Estimates, from a fitted model

Columns: ML-estimated bulk modulus B [GPa]; ML-estimated melting temperature T_m [K]; ML-estimated Debye temperature Θ_D [kelvins]; ML-estimated atomic volume [Å³]
CdH2: 28.4 452 240 12.43
Mn2OTi4: 169 1717 450 13.57
K24Si136: 83 1208 490 20.1
Zn0.9Ca0.1GeN2: 170 1724 570 11.88
BrGdO2Pb: 56 1518 210 20.1
Zr2GeB2Rh5: 235 2057 390 13.53
Ca0.41Y0.59MnO3: 172 1982 550 11.01
BrFMg: 39.6 1129 310 18.67
AlCoNbTi: 160 1687 440 15.07
Ti4AlO3: 186 2131 610 11.60
Ca2FeIrO6: 171 1724 450 11.35
EuNiTe3: 44.6 1201 170 26.2
Al2CoSe4: 43.0 1493 250 23.0
Cd3O9Ta2Zn: 158 1699 350 12.29
CsP2ScSe7: 18.0 1038 160 29.3
Ge5N6: 198 1822 610 12.16
Cs2F6KLu: 34.5 1299 230 20.4
Nb0.9Ti0.1C0.964: 295 3402 790 11.07
beryllium phosphide: 98 1981 750 12.79
RhS4Sb: 44.1 1022 270 20.2
Sc2Te1.75Se1.18S0.01: 45.3 1659 250 26.7
Br6OZn4: 20.3 715 160 26.3
cerium(IV) germanate: 171 1779 440 12.67
Cu3F18Mo2: 21.1 591 260 13.65
Gd2GeSe5: 58 1474 220 24.3
TaSe1.73Te0.27 (space group P-3m1): 48.5 1561 190 22.5
Na0.8Fe0.97AsPd0.03: 50 1200 270 18.27
C12I2N4Sr: 18.9 878 220 19.20
CeRh12 (space group Fm-3m): 236 2016 390 14.83
Si0.8Te0.2O2: 45.2 1153 450 13.53
Sb2BrCl15 (space group P21/c): 8.1 281 140 29.7